# ML estimates for possibly hypothetical materials

Rb5NpO6 (C2/m) | ML-r2SCAN shifted to the HSE06 gap | efficiency of an ideal solar cell 0.5 μm thick by direct absorption: 0.5 %
Ge4H14Cl2N2OV (C2/c) | ML-r2SCAN+rVV10 shifted to the HSE06 gap | efficiency of an ideal solar cell 0.5 μm thick by direct absorption: 0.1 %
orthorhombic Sr3MnN3 (#63) | ML-r2SCAN shifted to the HSE06 gap | efficiency of an ideal solar cell 0.5 μm thick by direct absorption: 23.0 %
orthorhombic HfW2O8 (#28) | ML-r2SCAN shifted to the HSE06 gap | efficiency of an ideal solar cell 0.5 μm thick by direct absorption: 0.0 %